Q: What does ML-r2SCAN+rVV10 give for amorphous indium gallium germanium oxide (In₀.₅₂Ga₀.₄₆Ge₀.₀₂O₁.₅₁) (remark: a learned potential made the glass)?
A: The mass per unit volume is 6.16 g/cm^3.